Compound & Symmetry & Case & Functional & Result \\
\hline
Pd4Ba & P-421c & - & ML-DFT-r2SCAN & stiffness matrix element C$_{33}$ 148 GPa \\
C$_{26}$H$_{34}$N$_{2}$O$_{4}$ & P1 & neutral O vacancy, O-rich chemical potentials & ML-r2SCAN+rVV10 & formation energy before geometry optimization 5 eV \\